Surrogate-model predictions for possibly hypothetical materials (not first-principles results)

[ML-hybrid DFT (HSE06)] monoclinic Cs₂CrO₃(TeO₄) (space group P2₁/c): estimated band gap E_g = 4.05 eV
[ML-r²SCAN and HSE06] orthorhombic Ba₃Ru₂O₉ (space group Pbcn): ion-clamped dielectric constant = 4.65
[ML-HSE06 with spin-orbit coupling where it matters, averaged at 300 K, over all directions] tetragonal AsF₅ (space group I4/m): average effective mass of holes with the HSE06 hybrid functional = 14.1 m_0
[ML-DFT (r2SCAN)] tetragonal Ba₂SrIn₂ (space group P4/mbm): ħω_p = 2.16 eV
[ML-r²SCAN+D3] amorphous Se-Ge-Sb (27 at.% Ge and 16 at.% Sb, balance Se) (remark: a learned potential made the glass): E_form = -0.16 eV per atom
[ML-DFT (r2SCAN)] Sr3InGaO6 (space group R-3c): electron effective mass m* = 0.36 m_0
[ML-DFT (r2SCAN)] amorphous Si74Zr16La10 oxide (remark: a learned potential made the glass): static relative permittivity = 7.06
[ML-DFT (r2SCAN)] a-Al₂O₃ with a Sn₃Zr metal gate (remark: a learned potential made the glass; this method failed a lab check): WF_eff = 4.23 eV
[ML-r²SCAN+rVV10 with HSE06 band edges] TiO₂ (110) (rutile type)/Pt₃Sn (111) interface: n-type barrier height = 0.59 eV
[ML-r²SCAN with HSE06's shift] glassy Ge0.89B0.11Ox (remark: a learned potential made the glass; this method failed a lab check): estimated Tauc bandgap E_g = 5.10 eV
[ML-DFT (r2SCAN)] cubic Ra₈Sc₃Sb₅O₂₄ (space group Pm3̄m): compression modulus = 142 GPa
[ML-r²SCAN with HSE06 band edges] Pt₃Pb/ZnTe (110) interface (remark: this method failed a lab check): n-type barrier height = 1.22 eV
[ML-r²SCAN+rVV10] monoclinic Rb₂ThH₂S₄ (space group C2/m), temperature: 300: isotropic average of the lattice thermal conductivity tensor at 300 K without isotopic disorder (phonon Boltzmann equation, r2SCAN meta-GGA) = 1.28 W/m·K
[ML-hybrid DFT (HSE06)] tetragonal Sr₄GeS₅ (space group I4), (110) surface, from the bulk band edges: ionization potential (IP) = 5.08 eV
[ML-r²SCAN+rVV10] palmierite-type Ba₃P₂O₈ (0001) deposited on trigonal BaMg₂Sb₂ (0001) (remark: this method failed a lab check): work of separation W_sep = 0.58 J m⁻²
[ML-DFT (r2SCAN)] orthorhombic Er₃Sc₃Ga₈Ir₃ (space group Immm), neutral gallium monovacancy, Ga-rich conditions: energy of formation = 1.81 eV
[ML-DFT (r2SCAN)] triclinic Ra₅Ge₅Se₄S₆O₄₀ (space group P1̄): electron effective mass m* = 1.94 m_0
[ML-DFT (r2SCAN)] triclinic Sn₃SrF₈ (space group P1) (remark: without LO-TO splitting): highest phonon wavenumber at q = 0 (without LO–TO splitting) = 468 cm-1
[ML-r²SCAN+rVV10] tetragonal ordered YOI₀.₅Br₀.₅ (space group P4mm), T = 300 K: lattice thermal conductivity κ_l in the absence of isotopic disorder = 5.6 W/m·K
[ML-r²SCAN+rVV10] amorphous niobium silicon boron oxide (Si/(Nb+Si+B) = 0.24, B/(Nb+Si+B) = 0.18) (remark: a learned potential made the glass): E_form = -2.80 eV per atom
[ML-r²SCAN+U] monoclinic Cs₂AcPu₃O₁₂ (space group C2/m): G-modulus = 32.1 GPa
[ML-hybrid DFT (HSE06)] orthorhombic Y₂ScPSe₂S₂ (space group Pnma), (101) surface, from the bulk band edges: ionization potential (IP) = 4.90 eV
[ML-DFT (r2SCAN)] tetragonal Ta₄NiSi (space group P4/mcc): ħω_p = 2.64 eV
[ML-DFT (r2SCAN)] tetragonal Mn₄Se (space group P4̄m2), (112) surface: electron work function = 3.97 eV